{"formula": "IrGeSe", "sg": "P21/c", "case": "(001)-oriented surface, from the bulk band edges", "xc": "ML-HSE06", "valence band maximum below the vacuum level [eV]": 5.41}
{"formula": "Ta2Mg3O8", "sg": "C2/c", "case": "(110)-oriented surface, from the bulk band edges", "xc": "ML-HSE06", "valence band maximum below the vacuum level [eV]": 8.27}
{"formula": "Au4Tl3Np4LiS12", "sg": "Cmcm", "case": "(001)-oriented surface, from the bulk band edges", "xc": "ML-r2SCAN+rVV10", "valence band maximum below the vacuum level [eV]": 5.08}
{"formula": "HoKS2", "sg": "R-3m", "case": "(10-14)-oriented surface, from the bulk band edges", "xc": "ML-HSE06", "remark": "4f levels left out", "valence band maximum below the vacuum level [eV]": 5.42}
{"formula": "In6O7", "sg": "P21/m", "case": "(001)-oriented surface, from the bulk band edges", "xc": "ML-HSE06", "valence band maximum below the vacuum level [eV]": 5.36}
{"formula": "cobalt phosphosulfide", "sg": "Pbca", "case": "(010)-oriented surface, from the bulk band edges", "xc": "ML-HSE06", "valence band maximum below the vacuum level [eV]": 6.18}
{"formula": "AgScTe2", "sg": "P-421m", "case": "(001)-oriented surface, from the bulk band edges", "xc": "ML-HSE06", "valence band maximum below the vacuum level [eV]": 5.03}
{"formula": "dibarium silicide", "sg": "Pnma", "case": "(101)-oriented surface, from the bulk band edges", "xc": "ML-HSE06", "valence band maximum below the vacuum level [eV]": 2.27}